Values estimated by a neural network (not simulated directly).

At the ML-r2SCAN+rVV10 with HSE06 band edges level, the α-silicon nitride-structured silicon nitride (0001)–CuPd (110) interface shows a φBn of 4.19 eV.

According to ML-DFT (r2SCAN), the MnAl(111) surface (No. 63) has an electron work function of 4.42 eV.

According to ML-hybrid DFT (HSE06), La2ZrO2S3 (Pnma) has an electronic dielectric constant of 5.89.

At the ML-r2SCAN, from the Fermi surface level, NCuSi2 (No. 63) shows a mean plasma energy ħω_p of 3.11 eV.